Estimates, from a fitted model

For each compound: ML-estimated refractive index; ML-estimated static permittivity
Rb2PtBr6 is 2.1 6.5
Er0.07Ti0.93S3 (P21/m, #11) is 3.2 13.8
Ba5Mo3Na2O15 is 2.1 21.2
CaFe3P3S13 is 2.5 9.5
AgBr5Zn2 is 1.8 6.2
CaGeO8V2 is 2.0 10.9
ZnH4NF3 is 1.5 6.4
F10La2Pd is 1.6 7.3
CsCeF4 is 1.5 8.5
Al2BaN4O2PSi2Yb is 2.2 13.0
K3Mo8O28Y3 is 1.9 9.9
H12IrO14Se2Tl2 is 1.7 8.3
O12Rb2S3Zn2 is 1.6 6.3
Ba3H12La2O12 is 1.7 12.1
GeH6O10P2 is 1.6 5.6
O0.1S0.9 (P3121, #152) is 2.1 5.8